Machine-learning estimates, not calculations

Compound, Functional, Remark, Ideal work of separation [J/m2]
Fm-3m Rh2P(100) on Fm-3m Co2FeAl(100), estimated r2SCAN+rVV10, -, 5.53
LaCuO3(01-12) on top of Cu3NbSe4(100), estimated r2SCAN+rVV10, this method failed a lab check: work of separation, 1.09
Ta4N5(001) on top of TaTe4(100), estimated r2SCAN+rVV10, -, 1.16
Pa(110) on top of Rh2P(111), estimated r2SCAN+rVV10, -, 4.12
YGe3(001) on top of Ta3AlC2(0001), estimated r2SCAN+rVV10, -, 3.48
Im-3m Mo(100) on P4/mmm FePt(101), estimated r2SCAN+rVV10, -, 4.24
Fd-3m MgCu2(111) on I4/mmm La2O2Te(102), estimated r2SCAN+rVV10, this method failed a lab check: work of separation, 0.98
Au(100) on top of Cu3Au(110), estimated r2SCAN+rVV10, -, 2.98
P63/mmc Ti2AlN(0001) on P21/m HfSe3(001), estimated r2SCAN+rVV10, this method failed a lab check: work of separation, 3.12
Sr4As2O(001) on top of AlP(100), estimated r2SCAN+rVV10, -, 1.44
Cu(111) on top of SrO(100), estimated r2SCAN+rVV10, this method failed a lab check: work of separation, 0.8
BaPd(111) on top of Ca(100), estimated r2SCAN+rVV10, -, 1.21
Ta5Ge3(110) on top of HfSe3(001), estimated r2SCAN+rVV10, this method failed a lab check: work of separation, 1.86
Pnma Nb2C(100) on I4/mmm NbGa3(101), estimated r2SCAN+rVV10, -, 3.63
NiSi2(111) on top of BaMg2As2(0001), estimated r2SCAN+rVV10, this method failed a lab check: work of separation, 0.96
Ti3AlC(111) on top of CsAgO(101), estimated r2SCAN+rVV10, this method failed a lab check: work of separation, 0.97